Machine-learning estimates, not calculations

With ML-predicted r2SCAN+rVV10, we obtain for MoC(10-10) [P-6m2] on top of SrF2(111) [Fm-3m] (remark: this method failed a lab check: work of separation) a work of separation of 0.38 J/m².